Estimated by a model fitted to DFT

Crystal; Functional; Remark; Ideal work of separation (W_sep) [J/m²]
hexagonal YCu5(10-10) on top of cubic Pd(111); ML-estimated r2SCAN+rVV10; -; 4.21
cubic LaCd(110) on top of hexagonal Ru(10-11); ML-estimated r2SCAN+rVV10; -; 3.47
cubic GeTe(110) on top of tetragonal AgInSe2(103); ML-estimated r2SCAN+rVV10; -; 0.48
cubic ZnCr2O4(110) on top of cubic GaSb(110); ML-estimated r2SCAN+rVV10; -; 1.28
cubic SrPd2(110) on top of rhombohedral BaTiO3(11-20); ML-estimated r2SCAN+rVV10; this method failed a lab check: work of separation; 1.32
cubic LiI(100) on top of tetragonal BiOF(001); ML-estimated r2SCAN+rVV10; -; 0.45
hexagonal TaGe2(0001) on top of cubic Co2MnSn(100); ML-estimated r2SCAN+rVV10; -; 3.92
orthorhombic ZrSi(001) on top of hexagonal ScB2(11-20); ML-estimated r2SCAN+rVV10; -; 3.21